Neural-network predictions for materials that may not exist.

crystal; space group; case; theory; result
TiCu4Se4; I-42m, #121; -; ML-r²SCAN+rVV10; hole effective mass 1.40 mₑ
AlKP2S6; Fdd2, #43; -; ML-r²SCAN+rVV10; hole effective mass 3.6 mₑ
SrLi2Te2; P-3m1, #164; -; ML-r²SCAN; hole effective mass 0.72 mₑ
Ac8AlGaN10; R3m; -; ML-r²SCAN+rVV10; hole effective mass 1.38 mₑ
ZrNH; P2_1/m, #11; -; ML-r²SCAN; hole effective mass 0.52 mₑ
C12H8Br2O2S; C2/c, #15; -; ML-r²SCAN+rVV10; hole effective mass 6.6 mₑ
Re2Ba2ClF19; Pm, #6; -; ML-r²SCAN; hole effective mass 40 mₑ
HgGeSe; R3m; -; ML-r²SCAN+rVV10; hole effective mass 0.44 mₑ
C9H10ClIO; P-1; -; ML-r²SCAN+rVV10; hole effective mass 6.5 mₑ
HfLaCaB3N6; P2_1, #4; -; ML-r²SCAN+rVV10; hole effective mass 1.52 mₑ
NaSmS2; R-3m; -; ML-r²SCAN+rVV10; hole effective mass 1.12 mₑ
Hf3Ca6Se12S2; Cmc2_1, #36; -; ML-r²SCAN+rVV10; hole effective mass 0.99 mₑ
SnNa5P3; P2_1/c, #14; -; ML-r²SCAN; hole effective mass 1.39 mₑ
Zn5Be3Ba2O10; I4/mmm, #139; -; ML-r²SCAN; hole effective mass 2.22 mₑ
Al6MgP4Te4; C2/m, #12; carriers: holes; ML-HSE06 with spin-orbit coupling where it matters, averaged at 300 K, over all directions; HSE06 mean hole effective mass m_h* 0.66 mₑ
ZnAl2SnO6; Pna21; -; ML-r²SCAN+rVV10; hole effective mass 7.2 mₑ
Cs5SnAsRh2Pb8; Cmcm, #63; -; ML-r²SCAN+rVV10; hole effective mass 0.91 mₑ
Ta4Al3BW4O24; Pmm2, #25; -; ML-r²SCAN; hole effective mass 5.1 mₑ
PtP2S6; C2; -; ML-r²SCAN+rVV10; hole effective mass 1.46 mₑ
CdGeAs2; I-42d, #122; -; an ML model of a calculation of effective masses (r²SCAN on HSE06's structure, without spin-orbit coupling); ⟨m_h*⟩ 0.269 mₑ
Ca4Mg3Cu9O16; P6322; -; ML-r²SCAN; hole effective mass 2.98 mₑ
SbO5Mn; P-1, #2; -; ML-r²SCAN; hole effective mass 3.8 mₑ
ZnPb2F6; P4_2/ncm, #138; -; ML-r²SCAN; hole effective mass 3.3 mₑ
K4CaTl2CoF10; C2/c; -; ML-r²SCAN; hole effective mass 20.5 mₑ
V2AmK2RbO8; P-3m1, #164; -; ML-r²SCAN; hole effective mass 13.9 mₑ
PdInF5; Pnna; -; ML-r²SCAN; hole effective mass 6.4 mₑ
Tl3SiF7; Cm, #8; -; ML-r²SCAN+rVV10; hole effective mass 1.85 mₑ
NbPaLi2O6; P1, #1; -; ML-r²SCAN; hole effective mass 2.64 mₑ
Zr3ScN5; Cm, #8; -; ML-r²SCAN; hole effective mass 0.95 mₑ
HfCoTlS3; P2_1/m, #11; -; ML-r²SCAN; hole effective mass 4.2 mₑ
AlNaS3O6Cl4; Pnma, #62; -; ML-r²SCAN+rVV10; hole effective mass 11.3 mₑ
WRb2S3; P-1, #2; -; ML-r²SCAN+rVV10; hole effective mass 4.0 mₑ